Surrogate-model predictions

When Ga on Sb's site next to O on Sb's site in zinc-blende GaSb (F-43m) is calculated with ML-HSE06 (remark: shallow levels aren't counted), the transition level above valence band (-1/-3) is 0.72 eV.
We ran ML-predicted HSE06 on a C_{Sn}-Ca_{Sn} pair in tetragonal rutile tin dioxide and found that its binding energy (positive if they attract) (C_Sn(+1) + Ca_Sn(+1) → C_Sn–Ca_Sn(+2)) is 1.67 eV.
We ran surrogate HSE06 on a B_{Si}-P_{C} pair in β-silicon carbide and found that its binding energy (positive if they attract) (B_Si(-1) + P_C(+1) → B_Si–P_C(0)) is 1.62 eV.
When migration of the Mn interstitial in tetragonal zirconia (+2 charge state) is calculated with ML-r2SCAN, the migration barrier is 2.17 eV.
We ran ML-r2SCAN on diffusion of the F_{O}-V_{O} complex in tetragonal strontium titanate (+1 charge state) and found that its migration barrier is 1.66 eV.
We ran surrogate HSE06 on a Ru_{Ge}-Sn_{Ge} pair in zinc-blende SiGe (an ordered alloy) and found that its binding energy (positive if they attract) (between neutral defects) is 0.11 eV.
We ran estimated r2SCAN on migration of the Ge interstitial in bixbyite indium oxide (+2 charge state) and found that its migration barrier is 1.39 eV.
When an Al_{Ga}-Be_{Zn} pair in IGZO (P2/m) (an ordered alloy) is calculated with ML-estimated HSE06, the binding energy (positive if they attract) (Al_Ga(0) + Be_Zn(0) → Al_Ga–Be_Zn(0)) is -0.01 eV.